Estimated by a model fitted to DFT

compound, functional, remark, result
film of MgBe2N2 (0001) on Si (111), estimated r²SCAN+rVV10, -, interface separation energy 0.95 J m⁻²
I-42d ZnGeAs2(110) on P-3m1 CaMg2Sb2(0001), estimated r²SCAN+rVV10, -, interface separation energy 0.79 J m⁻²
film of Bi (0001) on ScN (001), estimated r²SCAN+rVV10, this method failed its lab check, work of interfacial separation per unit area 0.49 J m⁻²
film of Ru (10-10) on Ta2N (10-10), estimated r²SCAN+rVV10, -, interface separation energy 4.86 J m⁻²
film of TaS3 (10-1) on Pd20Te7 (11-20), estimated r²SCAN+rVV10, -, interface separation energy 0.72 J m⁻²
film of TiTe2 (0001) on GaF3 (0001), estimated r²SCAN+rVV10, this method failed a lab check: work of separation, interface separation energy 0.19 J m⁻²
film of Bi2S3 (100) on LaGaO3 (001), estimated r²SCAN+rVV10, -, interface separation energy 0.73 J m⁻²
film of YPt3 (110) on Au (110), estimated r²SCAN+rVV10, -, interface separation energy 3.64 J m⁻²
film of MgPd (111) on NbP (101), estimated r²SCAN+rVV10, -, interface separation energy 2.71 J m⁻²
film of Rb2P3 (001) on KNdTe2 (10-14), estimated r²SCAN+rVV10, -, interface separation energy 0.28 J m⁻²
film of NbPd3 (112) on Si2N2O (100), estimated r²SCAN+rVV10, this method failed a lab check: work of separation, interface separation energy 3.23 J m⁻²
film of NbO (100) on TiTc (110), estimated r²SCAN+rVV10, -, interface separation energy 4.22 J m⁻²
film of Dy (0001) on LiGa (110), estimated r²SCAN+rVV10, -, interface separation energy 2.02 J m⁻²
Fd-3m TiW(111) [bcc (111)] on P4/mmm FePt(001), estimated r²SCAN+rVV10, -, interface separation energy 5.26 J m⁻²
film of WB2 (0001) on cubic ZrO2 (111), estimated r²SCAN+rVV10, this method failed a lab check: work of separation, interface separation energy 2.11 J m⁻²
Ca(111) on Y2Si2O7(111) (thortveitite structure), estimated r²SCAN+rVV10, this method failed a lab check: a work of adhesion's change between two substrates, work of interfacial separation per unit area 1.38 J m⁻²
film of Ta4N5 (001) on MgO (100), estimated r²SCAN+rVV10, this method failed a lab check: work of separation, interface separation energy 0.84 J m⁻²
film of Be (0001) on Mo2N (101), estimated r²SCAN+rVV10, "this method has passed no lab check, and failed one on pairs that react", work of interfacial separation per unit area 3.44 J m⁻²
film of NbO (110) on Cs2ZrCl6 (110), estimated r²SCAN+rVV10, this method failed a lab check: work of separation, interface separation energy 0.71 J m⁻²
film of ZrRu (110) on InSb (110), estimated r²SCAN+rVV10, this method failed a lab check: work of separation, interface separation energy 2.11 J m⁻²
film of Th (111) on LaGaO3 (110), estimated r²SCAN+rVV10, this method failed a lab check: work of separation, interface separation energy 2.26 J m⁻²
film of ZrSi (001) on AlInN2 (100) [wurtzite (11-20)], estimated r²SCAN+rVV10, this method failed a lab check: work of separation, interface separation energy 2.32 J m⁻²
film of ScAl3 (111) on PrB6 (111), estimated r²SCAN+rVV10, -, interface separation energy 2.8 J m⁻²
film of Co2MnSi (110) on ZnSe (110), estimated r²SCAN+rVV10, this method failed a lab check: work of separation, interface separation energy 1.55 J m⁻²